Crystal  Symmetry  Case  Method  Result
BiSc3S  Cmcm, no. 63  (1 3 0) face  an ML model of the study of adsorption in HSE06 (starting from r2SCAN's structures)  HSE06 adsorption energy of H -1.13 eV
ScPt2Ga  Pnma  (110) surface  an ML model of the study of adsorption in HSE06+D4 (starting from r2SCAN's structures)  CO adsorption energy (HSE06+D4) -1.56 eV